| compound | space group | functional | bare plasma frequency ω<sub>pl</sub> [eV] |
|---|---|---|---|
| Ag<sub>3</sub>Al | Imm2, no. 44 | ML-r²SCAN | 7.57 |